formula & space group & functional & static dielectric constant \\
\hline
C19H14IN & P-1, triclinic & ML-DFT (r2SCAN) & 4.11 \\
SrAuSc2O4 & P-3m1 & ML-DFT (r2SCAN) & 17.3 \\
BaSr2Th2O7 & I4/mmm & ML-DFT (r2SCAN) & 42.8 \\
WZn3O6 & P-3, trigonal & ML-DFT (r2SCAN) & 31.8 \\
In3ScS6 & P21/m, monoclinic & ML-HSEsol & 23.5 \\
Sr3AlP3 & Pnma & ML-r2SCAN and r2SCAN+rVV10 & 14.9 \\
Lu2Sr3Ge5O16 & C2, monoclinic & ML-r2SCAN and HSE06 & 10.3 \\
Nb3V4Sb9Se12S3O & Cm & ML-DFT (r2SCAN) & 24.3 \\
MoIn2Ta6N14 & C222, orthorhombic & ML-DFT (r2SCAN) & 44.7 \\
BiBeNa4Si4O12Cl & I-4, tetragonal & ML-DFT (r2SCAN) & 8.3 \\
BaSr2Hf2O7 & I4/mmm & ML-r2SCANh & 40.3 \\
HoMg2SbO6 & P21/c, monoclinic & ML-DFT (r2SCAN) & 17.4 \\
InMgBO4 warwickite & - & ML-PBEsol+U & 9.5 \\
Sn2BF7 & Cmme, orthorhombic & ML-DFT (r2SCAN) & 14.8 \\
Hf3N4 & Pca21, orthorhombic & ML-DFT (r2SCAN) & 41.7 \\
AlLi3S2 & P-3m1, trigonal & ML-r2SCAN and r2SCAN+rVV10 & 14.1 \\